crystal; space group; case; method; remark; result
Pd₃NiCu₃O₈; No. 12; -; ML-HSE06; -; estimated band gap 0.32 eV
dititanium nitride; No. 164; (0001) facet; ML-r²SCAN; -; surface energy 2.33 J/m²
HoFeB; P4/nmm; -; ML-r2SCAN, from the Fermi surface; -; mean plasma frequency 2.48 eV
CuSiAsS; No. 160; copper vacancy defect; ML-r2SCAN with HSE06 band edges; further charges may be stable; transition level above valence band (0/-1) 0.06 eV